| Compound | Space group | System | Functional | Remark | Result |
|---|---|---|---|---|---|
| FeIn2 | I4/mcm | - | ML-r²SCAN | - | D(E<sub>F</sub>) 0.42 per eV per atom |
| In4GaAgMo2O14 | P-3m1 | - | ML-r²SCAN | - | estimated band gap with SOC 1.8 eV |
| TiRh2Ir | Cmmm | - | ML-r²SCAN | - | quasi-static Q<sub>LSPR</sub> (−ε<sub>1</sub>/ε<sub>2</sub>) at 633 nm 0.1 |
| hexagonal La<sub>5</sub>Fe<sub>3</sub> | P6<sub>3</sub>/mcm | - | ML-r²SCAN | - | v<sub>F</sub>,rms 2.0 ×10⁵ m/s |
| orthorhombic La<sub>3</sub>InO<sub>6</sub> | Cmc2<sub>1</sub> | Mg<sub>In</sub> center | ML-r²SCAN with HSE06 band edges | further charges may be stable | E<sub>CBM</sub> - E(0/-1) 3.3 eV |
| trigonal BaY<sub>2</sub>Ga<sub>2</sub>TiO<sub>9</sub> | P3c1 | - | ML-HSE | - | estimated direct gap E<sub>g</sub>^dir 4.9 eV |
| melt-quenched amorphous Zr$_{0.54}$La$_{0.33}$Hf$_{0.08}$Al$_{0.05}$O$_{1.81}$ | - | - | ML-r²SCAN+rVV10 | a learned potential made the glass | bond length (mean) 2.25 angstrom |
| hexagonal Ac<sub>4</sub>Pt<sub>3</sub>Te | P6<sub>3</sub>/mmc | - | ML-r²SCAN | - | single-crystal elastic constant C33 94 GPa |
| orthorhombic Nb<sub>6</sub>W<sub>5</sub>Co | Immm | - | ML-r²SCAN | - | single-crystal elastic constant C66 75 GPa |
| monoclinic CdCu<sub>2</sub>GeSeS<sub>3</sub> | Cm | - | ML-r²SCAN | - | α<sub>e</sub> 28 Å³ per formula unit |
| SiBiS | Pc | - | ML-r²SCAN+rVV10 | - | real part ε<sub>1</sub> of the complex permittivity for 633 nm light 7 |
| body-centered cubic Mo(110)/calcium ferrite-type SrIn<sub>2</sub>O<sub>4</sub>(100) | - | - | ML-r²SCAN+rVV10 with HSE06 band edges | this method failed a lab check | hole Schottky barrier 3.5 eV |
| tetragonal Na<sub>4</sub>SiSe<sub>4</sub> | P-42<sub>1</sub>c | - | ML-r²SCAN+rVV10 | - | hole effective mass along the c axis 2.0 m0 |
| ScAuPd4 | P6/mmm | - | ML-r²SCAN | probably metallic, and in good metals electrons carry most of the heat | minimal lattice thermal conductivity (k<sub>min</sub>) 0.76 W m⁻¹ K⁻¹ |
| orthorhombic Zr<sub>2</sub>MoPtH<sub>3</sub> | Cmcm | - | ML-r²SCAN | - | inverse volume compressibility 177 GPa |
| orthorhombic CaBr<sub>2</sub> | Pnnm | T = 300 K | ML-r²SCAN+rVV10 | - | median heat-carrier MFP 7 nm |